Learned estimates of DFT results (not calculations).

Task: estimate the ML-HSE06+SOC result for Al<sub>x</sub>Ga<sub>1−x</sub>N (x = 0.9375)/In<sub>0.3125</sub>Al<sub>0.1875</sub>Ga<sub>0.5</sub>N grown on GaN(10−10) (remark: this method failed a lab check).
Answer: CBM of In<sub>0.3125</sub>Al<sub>0.1875</sub>Ga<sub>0.5</sub>N relative to Al<sub>0.9375</sub>Ga<sub>0.0625</sub>N -1.54 eV

Task: estimate the ML-HSE06+SOC result for In0.125Ga0.875Sb/InAs on InAs(001) (remark: this method failed a lab check).
Answer: CBM of InAs relative to In<sub>0.125</sub>Ga<sub>0.875</sub>Sb -0.83 eV

Q: What does ML-HSE06+SOC give for In<sub>x</sub>Ga<sub>1−x</sub>As (x = 0.875)/Cd<sub>0.6875</sub>Mg<sub>0.3125</sub>S<sub>0.875</sub>Se<sub>0.125</sub> grown on GaSb(001) (remark: this method failed a lab check)?
A: The CBM of Cd<sub>0.6875</sub>Mg<sub>0.3125</sub>S<sub>0.875</sub>Se<sub>0.125</sub> relative to In<sub>0.875</sub>Ga<sub>0.125</sub>As is 0.68 eV.

Q: What does ML-HSE06+SOC give for gallium arsenide/In<sub>0.0625</sub>Al<sub>0.9375</sub>P<sub>0.6875</sub>Sb<sub>0.3125</sub> grown on GaAs(001) (remark: this method failed a lab check)?
A: The CBM of In<sub>0.0625</sub>Al<sub>0.9375</sub>P<sub>0.6875</sub>Sb<sub>0.3125</sub> relative to GaAs is -0.04 eV.

Task: estimate the ML-HSE06+SOC result for GaP<sub>1−x</sub>Sb<sub>x</sub> (x = 0.75)/Cd<sub>0.125</sub>Mg<sub>0.875</sub>S<sub>0.9375</sub>Se<sub>0.0625</sub> grown on InP(001) (remark: this method failed a lab check).
Answer: CBM of Cd<sub>0.125</sub>Mg<sub>0.875</sub>S<sub>0.9375</sub>Se<sub>0.0625</sub> relative to GaP<sub>0.25</sub>Sb<sub>0.75</sub> 0.19 eV

Q: What does ML-HSE06+SOC give for In<sub>0.8125</sub>Ga<sub>0.1875</sub>As<sub>0.6875</sub>P<sub>0.3125</sub>/Cd<sub>0.5625</sub>Mg<sub>0.4375</sub>S<sub>0.9375</sub>Te<sub>0.0625</sub> grown on ZnTe(001) (remark: this method failed a lab check)?
A: The CBM of Cd<sub>0.5625</sub>Mg<sub>0.4375</sub>S<sub>0.9375</sub>Te<sub>0.0625</sub> relative to In<sub>0.8125</sub>Ga<sub>0.1875</sub>As<sub>0.6875</sub>P<sub>0.3125</sub> is 0.64 eV.

Q: What does ML-HSE06+SOC give for In0.4375Al0.5625As/GaSb on InP(001) (remark: this method failed a lab check)?
A: The CBM of GaSb relative to In<sub>0.4375</sub>Al<sub>0.5625</sub>As is 0.30 eV.

Q: What does ML-HSE06+SOC give for AlAs0.3125Sb0.6875/MgS0.25Se0.75 on InAs(001) (remark: this method failed a lab check)?
A: The CBM of MgS<sub>0.25</sub>Se<sub>0.75</sub> relative to AlAs<sub>0.3125</sub>Sb<sub>0.6875</sub> is -0.12 eV.

Q: What does ML-HSE06+SOC give for Al<sub>x</sub>Ga<sub>1−x</sub>As (x = 0.9375)/GaAs<sub>1−x</sub>Sb<sub>x</sub> (x = 0.0625) grown on GaAs(001) (remark: this method failed a lab check)?
A: The CBM of GaAs<sub>0.9375</sub>Sb<sub>0.0625</sub> relative to Al<sub>0.9375</sub>Ga<sub>0.0625</sub>As is -0.16 eV.

Task: estimate the ML-HSE06+SOC result for GaAs<sub>1−x</sub>Sb<sub>x</sub> (x = 0.25)/In<sub>0.5</sub>Al<sub>0.375</sub>Ga<sub>0.125</sub>As grown on InP(001) (remark: this method failed a lab check).
Answer: CBM of In<sub>0.5</sub>Al<sub>0.375</sub>Ga<sub>0.125</sub>As relative to GaAs<sub>0.75</sub>Sb<sub>0.25</sub> 0.09 eV

Task: estimate the ML-HSE06+SOC result for Mg<sub>x</sub>Zn<sub>1−x</sub>O (x = 0.125)/aluminum nitride grown on GaN(10−10) (remark: this method failed a lab check).
Answer: CBM of AlN relative to Mg<sub>0.125</sub>Zn<sub>0.875</sub>O 1.41 eV

Q: What does ML-HSE06+SOC give for Cd0.8125Mg0.1875S0.8125Te0.1875/InP on InAs(110) (remark: this method failed a lab check)?
A: The CBM of InP relative to Cd<sub>0.8125</sub>Mg<sub>0.1875</sub>S<sub>0.8125</sub>Te<sub>0.1875</sub> is -0.18 eV.

Q: What does ML-HSE06+SOC give for GaAs0.3125Sb0.6875/Al on InP(001) (remark: this method failed a lab check)?
A: The CBM of Al relative to GaAs<sub>0.3125</sub>Sb<sub>0.6875</sub> is -0.34 eV.

Q: What does ML-HSE06+SOC give for In0.1875Al0.6875Ga0.125As0.3125P0.6875/AlAs0.6875P0.3125 on GaAs(001) (remark: this method failed a lab check)?
A: The CBM of AlAs<sub>0.6875</sub>P<sub>0.3125</sub> relative to In<sub>0.1875</sub>Al<sub>0.6875</sub>Ga<sub>0.125</sub>As<sub>0.3125</sub>P<sub>0.6875</sub> is -0.06 eV.

Task: estimate the ML-HSE06+SOC result for In0.125Ga0.875As/In0.5Al0.5As0.5P0.5 on GaAs(001) (remark: this method failed a lab check).
Answer: CBM of In<sub>0.5</sub>Al<sub>0.5</sub>As<sub>0.5</sub>P<sub>0.5</sub> relative to In<sub>0.125</sub>Ga<sub>0.875</sub>As 0.39 eV

Task: estimate the ML-HSE06+SOC result for InP/Al0.6875Ga0.3125As0.5625P0.4375 on GaP(001) (remark: this method failed a lab check).
Answer: CBM of Al<sub>0.6875</sub>Ga<sub>0.3125</sub>As<sub>0.5625</sub>P<sub>0.4375</sub> relative to InP 0.21 eV

Q: What does ML-HSE06+SOC give for CdS0.3125Se0.6875/MgSe on InP(001) (remark: this method failed a lab check)?
A: The CBM of MgSe relative to CdS<sub>0.3125</sub>Se<sub>0.6875</sub> is 1.30 eV.

Q: What does ML-HSE06+SOC give for Al<sub>x</sub>Ga<sub>1−x</sub>N (x = 0.1875)/zinc oxide grown on GaN(10−10) (remark: this method failed a lab check)?
A: The CBM of ZnO relative to Al<sub>0.1875</sub>Ga<sub>0.8125</sub>N is -0.55 eV.

Task: estimate the ML-HSE06+SOC result for Al<sub>x</sub>Ga<sub>1−x</sub>As (x = 0.375)/In<sub>0.75</sub>Al<sub>0.25</sub>As<sub>0.8125</sub>P<sub>0.1875</sub> grown on Si<sub>0.25</sub>Ge<sub>0.75</sub>(001) (remark: this method failed a lab check).
Answer: CBM of In<sub>0.75</sub>Al<sub>0.25</sub>As<sub>0.8125</sub>P<sub>0.1875</sub> relative to Al<sub>0.375</sub>Ga<sub>0.625</sub>As -0.45 eV

Q: What does ML-HSE06+SOC give for indium phosphide/Zn<sub>0.0625</sub>Mg<sub>0.9375</sub>S<sub>0.8125</sub>Se<sub>0.1875</sub> grown on Si<sub>0.5</sub>Ge<sub>0.5</sub>(001) (remark: this method failed a lab check)?
A: The CBM of Zn<sub>0.0625</sub>Mg<sub>0.9375</sub>S<sub>0.8125</sub>Se<sub>0.1875</sub> relative to InP is 0.66 eV.

Q: What does ML-HSE06+SOC give for ZnS<sub>1−x</sub>Te<sub>x</sub> (x = 0.75)/In<sub>0.8125</sub>Al<sub>0.1875</sub>As<sub>0.9375</sub>Sb<sub>0.0625</sub> grown on InP(110) (remark: this method failed a lab check)?
A: The CBM of In<sub>0.8125</sub>Al<sub>0.1875</sub>As<sub>0.9375</sub>Sb<sub>0.0625</sub> relative to ZnS<sub>0.25</sub>Te<sub>0.75</sub> is -0.82 eV.

Task: estimate the ML-HSE06+SOC result for AlAs<sub>1−x</sub>Sb<sub>x</sub> (x = 0.5625)/MgSe<sub>1−x</sub>Te<sub>x</sub> (x = 0.5) grown on InP(001) (remark: this method failed a lab check).
Answer: CBM of MgSe<sub>0.5</sub>Te<sub>0.5</sub> relative to AlAs<sub>0.4375</sub>Sb<sub>0.5625</sub> 0.10 eV

Task: estimate the ML-HSE06+SOC result for In<sub>x</sub>Ga<sub>1−x</sub>As (x = 0.8125)/In<sub>0.375</sub>Ga<sub>0.625</sub>As<sub>0.9375</sub>P<sub>0.0625</sub> grown on InAs<sub>0.625</sub>P<sub>0.375</sub>(001) (remark: this method failed a lab check).
Answer: CBM of In<sub>0.375</sub>Ga<sub>0.625</sub>As<sub>0.9375</sub>P<sub>0.0625</sub> relative to In<sub>0.8125</sub>Ga<sub>0.1875</sub>As 0.12 eV

Q: What does ML-HSE06+SOC give for Si<sub>1−x</sub>Ge<sub>x</sub> (x = 0.90625)/Si<sub>1−x</sub>Ge<sub>x</sub> (x = 0.25) grown on Ge(110) (remark: this method failed a lab check)?
A: The CBM of Si<sub>0.75</sub>Ge<sub>0.25</sub> relative to Si<sub>0.09375</sub>Ge<sub>0.90625</sub> is -0.30 eV.